Estimated by a model fitted to DFT

crystal & functional & ideal work of separation [J/m2] \\
\hline
R-3m SmSI(0001) on R-3m Ba3Nb2O8(0001) & estimated r²SCAN+rVV10 & 0.25 \\